Estimated by a model fitted to DFT

Calculations on a Fe(100)/Co2Al9(001) junction with estimated r2SCAN+rVV10 yield a work of separation of 4.21 J/m^2.
Calculations on Pmmn Cu3Sn(100) on P42/mnm GeO2(100) with estimated r2SCAN+rVV10 (remark: this method failed a lab check: work of separation) yield a work of separation of 0.41 J/m^2.
With estimated r2SCAN+rVV10, we obtain for P6/mmm AlB2(10-11) on Pm-3m BaZrO3(100) (remark: this method failed a lab check: work of separation) a work of separation of 1.3 J/m^2.
With estimated r2SCAN+rVV10, we obtain for a hexagonal C(0001)/RbLaO2(0001) junction (remark: this method failed a lab check: work of separation) a work of separation of 0.24 J/m^2.
Calculations on R-3m CdCl2(0001) on P-3m1 BaMg2As2(0001) with estimated r2SCAN+rVV10 yield a work of separation of 0.23 J/m^2.
With estimated r2SCAN+rVV10, we obtain for a TiRe(100)/Bi2Te2S(0001) junction (remark: this method failed a lab check: work of separation) a work of separation of 2.04 J/m^2.
Calculations on a TbMg(111)/Ni(100) junction with estimated r2SCAN+rVV10 yield a work of separation of 3.33 J/m^2.
With estimated r2SCAN+rVV10, we obtain for the Ta(110)–MgTiO3(10−14) interface (remark: this method failed a lab check: a work of adhesion's change between two substrates) a work of separation of 1.98 J/m^2.
Calculations on a Ga4GeO8(201)/Ge(100) junction with estimated r2SCAN+rVV10 yield a work of separation of 1.24 J/m^2.
With estimated r2SCAN+rVV10, we obtain for Fm-3m Co2MnSi(110) on Pm-3m KNiF3(100) (remark: this method failed a lab check: work of separation) a work of separation of 1.1 J/m^2.
With estimated r2SCAN+rVV10, we obtain for a Bi4Se3(0001)/NiSi2(110) junction a work of separation of 0.67 J/m^2.
Calculations on a Rh(100)/LaZn5(11-21) junction with estimated r2SCAN+rVV10 yield a work of separation of 4.21 J/m^2.